Calculated results with some random noise added

Compound & Space group & Case & Theory & Remark & Result \\
\hline
bulk hexagonal BN & - & one Al atom in place of a host B atom as a nearest neighbour of the Si-on-B substitution & approximate HSE06 & - & transition level above valence band (+1/0) 3.44 eV \\
HfZrO4 & Pc & nearest-neighbour configuration of one W atom in place of a host Hf atom and Al on the Zr sublattice, an ordered alloy & approximate HSE06 & - & transition level above valence band (-1/-2) 5.27 eV \\
4H-SiC & - & gallium replacing a silicon atom paired with a vacant silicon site & approximate HSE06 & Ga_Si–v_Si can rearrange into a lower defect & transition level above valence band (-2/-3) 2.36 eV \\
monoclinic HfO2 & - & substitutional Sc on the Hf site with substitutional Zr on the Hf site as its nearest neighbour & approximate HSE06 & - & ε(+1/0) − E_V 0.24 eV \\
wurtzite GaN & - & C_Ga-Mn_Ga pair & approximate HSE06 & - & +3/+2 ionization level above the VBM 1.27 eV \\
crystalline InGaZnO4, with Ga and Zn ordered in rows & - & Zn occupying one Ga site directly beside Li substituting for Zn & approximate HSE06 & - & transition level above valence band (-1/-2) 1.32 eV \\
θ-Al2O3 & C2/m & V_O defect immediately neighbouring a vacancy on the Al sublattice & approximate HSE06 & - & 0/-1 thermodynamic level (from VBM) 2.03 eV \\